# Learned estimates of DFT results for known or invented materials (not calculations)

Crystal & Symmetry & System & Method & Remark & Ionization potential [eV] \\
\hline
monoclinic Ni₂P₂O₇ & C2/m & (001) surface plane, from the bulk band edges & ML-DFT-HSE06 & - & 9.29 \\
monoclinic Gd₂₄Ga₈O₄₇ & Pm & (101) surface plane, from the bulk band edges & ML-DFT-HSE06 & - & 5.21 \\
triclinic Ni₂B₂O₅ & P1̄ & (102̄) surface plane, from the bulk band edges & ML-r²SCAN+U & - & 6.51 \\
monoclinic Bi₃AlMo₂O₁₂ & C2/c & (310) surface plane, from the bulk band edges & ML-DFT-r2SCAN & - & 7.26 \\
monoclinic Sr₂Si₃O₈ & P2₁ & (001) surface plane, from the bulk band edges & ML-DFT-r2SCAN & - & 6.11 \\
orthorhombic Ag₅MnO₄ & Pmn2₁ & (110) surface plane, from the bulk band edges & ML-DFT-HSE06 & - & 5.85 \\
triclinic Rb₃La₁₄AsS₇O₄₆ & P1 & (101̄) surface plane, from the bulk band edges & ML-DFT-HSE06 & - & 6.35 \\
monoclinic LiLa₄Nd₂Al₂FeO₁₄ & C2/m & (203̄) surface plane, from the bulk band edges & ML-DFT-HSE06 & 4f levels left out & 6.47 \\